Estimates, from a fitted model

Columns: ML-estimated heat conductivity [W/(m K)]; ML-estimated hardness [GPa]
Cu₃Te₄As 7.4, 2.06
MgCr2Ag2Sb2S8 0.59, 2.16
InGaSe₃ 1.1, 2.82
Ba₁.₉₂Nd₀.₀₄Ce₀.₀₄Mg₀.₉Mn₀.₁Ge₂O₇ 2.0, 5.3
Ba4SmAl4VO14 1.7, 6.9
MnRh₃ 48, 2.65
Eu₅Sn₂Sb₆ 1.3, 2.39
SrTePtO₆ 5.0, 5.3